Li3Al2Cu4 (P2/m, no. 10)
functional: ML-DFT-r2SCAN
resistivity ρ at 300 K: 7.8 μΩ-cm